Estimates, from a fitted model

Columns: ML-estimated band gap [eV]; ML-estimated θ_D [kelvin]
Mo<sub>0.6</sub>Si<sub>0.4</sub>S<sub>2</sub> is 1.9, 310
Li3CeCd3Se3S3 is 2.1, 240
Ga<sub>1.94</sub>In<sub>0.06</sub>Se<sub>2</sub>O<sub>7</sub> is 4.6, 310
Sn<sub>2.4</sub>Ti<sub>0.6</sub>NbO<sub>8</sub> is 3.5, 560
Si0.3Ge0.7Pt2S6 is 1.6, 250
C2/c Ba0.9K0.1S2 is 2.5, 200
Li<sub>2</sub>SrSn<sub>0.3</sub>Ge<sub>0.7</sub>S<sub>4</sub> is 3.4, 310
Fe<sub>7</sub>Ti<sub>3</sub>PO<sub>19</sub> is 2.1, 550
LaTm<sub>0.92</sub>Dy<sub>0.08</sub>O<sub>3</sub> is 5.6, 410
Al<sub>0.85</sub>Ga<sub>0.15</sub>As<sub>0.9</sub>Sb<sub>0.1</sub> is 1.9, 360
CdSe0.5Te0.5 is 1.4, 170
CuLa<sub>2</sub>RbO<sub>4</sub> is 3.1, 300
Mn<sub>0.8</sub>Cd<sub>0.2</sub>Br<sub>2</sub> is 4.4, 160
Ba<sub>0.1</sub>Fe<sub>2.9</sub>Ta<sub>2</sub>O<sub>8</sub> is 2.1, 400
Na2.94K0.06Bi is 0.18, 200
In<sub>0.4</sub>Ga<sub>0.4</sub>As<sub>0.6</sub>P<sub>0.6</sub> is 1.0, 280